Machine-learning estimates, not calculations

[ML-r²SCAN+rVV10] TbZn(100) (Pm3̄m)/ZrSi₂(021) (Cmcm) interface: ideal work of separation (W_sep) = 2.9 J m-2
[ML-r²SCAN+rVV10] LaPt₂(110) (Fd3̄m)/MgSc₂S₄(110) (Fd3̄m) interface (remark: this method failed a lab check: work of separation): ideal work of separation (W_sep) = 2 J m-2
[ML-r²SCAN+rVV10] Cu₃Al(100) (Pmmn)/Ru(101̄1) (P6₃/mmc) interface: ideal work of separation (W_sep) = 4.2 J m-2
[ML-r²SCAN+rVV10] WN(101̄0) (P6̄m2)/VIr₃(100) (Pm3̄m) interface: ideal work of separation (W_sep) = 3.5 J m-2
[ML-r²SCAN+rVV10] WSi₂(110) (I4/mmm)/PbSb₂O₆(112̄0) (P3̄1m) interface (remark: this method failed a lab check: work of separation): ideal work of separation (W_sep) = 2.4 J m-2
[ML-r²SCAN+rVV10] MnBi(101̄0) (P6₃/mmc)/Ru(0001) (P6₃/mmc) interface: ideal work of separation (W_sep) = 2.6 J m-2
[ML-r²SCAN+rVV10] Fd-3m Ge(110) on R-3m RbNdSe2(10-11): ideal work of separation (W_sep) = 0.7 J m-2
[ML-r²SCAN+rVV10] GeO₂(110) (P4₂/mnm)/Zn₂SnO₄(001) (Imma) [spinel (100)] interface: ideal work of separation (W_sep) = 1.4 J m-2
[ML-r²SCAN+rVV10] LiOH(001) (P4/nmm)/ThOS(001) (P4/nmm) interface: ideal work of separation (W_sep) = 0.2 J m-2
[ML-r²SCAN+rVV10] NiTe₂(0001) (P3̄m1)/C(111) (Fd3̄m) interface (remark: this method failed a lab check: work of separation): ideal work of separation (W_sep) = 2.3 J m-2
[ML-r²SCAN+rVV10] P42/mnm V8N(100) on Pm-3m TiRu(110): ideal work of separation (W_sep) = 5.9 J m-2
[ML-r²SCAN+rVV10] P41212 TeO2(100) on Fm-3m Na2S(111): ideal work of separation (W_sep) = 0.9 J m-2